Estimated by a model fitted to DFT

We ran ML-estimated HSE06 on Sb in place of one Si atom paired with Zn in place of one C atom in 4H-SiC (P63mc) and found that its binding energy (Fermi level at the valence band's top) is -0.13 eV.

We ran ML-predicted HSE06 on Lu on Hf's site next to Si on O's site in monoclinic HfO2 and found that its binding energy (positive if they attract) (Lu_Hf(-1) + Si_O(0) → Lu_Hf–Si_O(-1)) is 0.25 eV.